Machine-learning estimates, not calculations

compound, method, remark, W_sep [J m-2]
Pa-3 PtP2(110) with a Pnma SrZrO3(001) overlayer, surrogate r²SCAN+rVV10, -, 1.43
R-3m RbLuO2(10-14) with an I4/mmm In(001) overlayer, surrogate r²SCAN+rVV10, this method failed a lab check: work of separation, 0.57
P-3m1 Sb2Te(0001) with a P63/mmc AuSn(0001) overlayer, surrogate r²SCAN+rVV10, -, 1.23
I-42d CuInTe2(110) with an I4/mmm TiAl3(001) overlayer, surrogate r²SCAN+rVV10, this method failed a lab check: work of separation, 1.66
P-4m2 Si3Ge(110) [diamond structure (100)] with a Pnma Sb2S3(101) overlayer, surrogate r²SCAN+rVV10, -, 0.84
Fm-3m Rb2SnCl6(110) with a R-3m Cs2O(0001) overlayer, surrogate r²SCAN+rVV10, -, 0.29
Pb(001) coating on ZrO2(001) (tetragonal zirconia structure), surrogate r²SCAN+rVV10, this method failed a lab check: a work of adhesion's change between two substrates, 0.46
P21/c Ba3P14(010) on I41/amd GdVO4(110), surrogate r²SCAN+rVV10, -, 0.66
Fm-3m BaF2(110) with a C2/m BaBiO3(10-1) overlayer, surrogate r²SCAN+rVV10, -, 0.75
Fm-3m ThN(111) with a Pm-3m HfRu(100) overlayer, surrogate r²SCAN+rVV10, -, 5.04
TiAl(101) on VN(001) (rock salt structure), surrogate r²SCAN+rVV10, "this method has passed no lab check, and failed one on pairs that react", 2.48
P-3m1 NiTe2(0001) with a Fm-3m CoSi2(111) overlayer, surrogate r²SCAN+rVV10, -, 1.45
P4/nmm Ba2OTe(001) with a Pnma Cr3C(011) overlayer, surrogate r²SCAN+rVV10, this method failed a lab check: work of separation, 1.11
P-3m1 La2O2S(0001) with a Fm-3m Pt(100) overlayer, surrogate r²SCAN+rVV10, this method failed a lab check: work of separation, 1.61
P63/mmc Na3Sb(0001) with a P-3m1 CaMg2N2(0001) overlayer, surrogate r²SCAN+rVV10, -, 0.44
I4/mcm KInTe2(110) with a Pm-3m RuAl(110) overlayer, surrogate r²SCAN+rVV10, this method failed a lab check: work of separation, 1.68